Estimates, from a fitted model

Columns: ML-estimated static relative permittivity; ML-estimated enthalpy of formation ΔH_f [eV/atom]; ML-estimated melting temperature [K]; ML-estimated Debye temperature [K]; ML-estimated mean atomic volume [Å³]
SnS2O8 is 9, -1.52, 830, 356, 12.8
Sr6Mg3ZnB6O19 is 10, -3.07, 1600, 475, 11.3
BaSnSiO5 (C2/c) is 12, -2.84, 1900, 414, 14.0
RbBa3TaO6 is 20, -3.00, 1900, 262, 18.3
SrEu2O4 is 19, -3.34, 2300, 359, 15.3
RbVCdO4 is 9, -2.16, 1300, 288, 16.5
PbSn0.05Ti0.95O3 (P4mm) is 140, -2.49, 1400, 315, 12.9
LiMgAsO4 is 7.6, -2.30, 1500, 567, 10.8
Sr3Lu2H2O5 is 17, -2.80, 1900, 366, 14.6
Cs6I4O is 6.8, -1.63, 820, 101, 47
KFe(MoO4)2 is 9, -1.98, 1200, 292, 16.4
LiScAs2H2O8 is 9, -2.00, 1100, 453, 11.4
HfAlTaO6 (P42/mnm) is 23, -3.41, 2200, 562, 11.0
CsInS3O8 is 8, -1.62, 800, 235, 16.8
Ba3O7Ti2 is 32, -3.36, 1800, 374, 15.0
BaMn2Cr2O8 is 13, -2.37, 1700, 401, 12.4
Hf0.6O3PbTi0.4 is 280, -2.64, 1600, 295, 13.6
Ge2SN2 is 9, -0.29, 1400, 442, 16.0
PSrO3 is 8, -3.07, 1600, 402, 14.7
Ba4PrCdB3S11 is 12, -1.59, 1400, 235, 25
TiGeO4 is 33, -2.60, 1600, 675, 10.1
TaAsO4 is 28, -2.32, 1300, 344, 13.2
Eu0.7Ca0.3Cl2 is 7.9, -2.76, 1000, 223, 26
Ba1.8Sr0.2HoNbCe0.018O6.036 is 40, -3.43, 2600, 432, 15.0
CoHClO4 is 5.9, -0.64, 630, 345, 11.9
Sr3B6Si2O16 is 7.9, -3.08, 1500, 602, 10.5
LiKEu2Mo4O16 is 10, -2.52, 1400, 336, 14.3
germanium carbide (GeC) is 10, 0.12, 2000, 741, 11.9
CaLiSe4V is 13, -1.20, 1000, 201, 25
Ba4GdB3O10 is 12, -3.20, 1800, 337, 15.2
Y2Fe2GeS8 is 13, -1.30, 1400, 316, 21
BaHf0.4Ti0.6O3 is 80, -3.56, 2400, 481, 13.6